Estimated by a model fitted to DFT

When Y at a site normally held by Al paired with O at a site normally held by N at nearest-neighbour distance in wurtzite AlN is calculated with ML-estimated HSE06, the pair binding energy (O_N(+1) + Y_Al(0) → O_N–Y_Al(+1)) is 0.54 eV.